Machine-learning estimates, not calculations

surrogate HSE06 run on rock-salt MgO, arsenic atom occupying an oxygen site next to substitutional phosphorus on the oxygen sublattice finished: neutral-state association energy = 1.83 eV
estimated HSE06 run on Hf0.5Zr0.5O2 in hafnia's polar orthorhombic form, with Hf and Zr in alternate (001) planes, Y_Hf substitutional defect adjacent to a single N interstitial finished: binding energy evaluated at the host's own trapped hole's level = -0.19 eV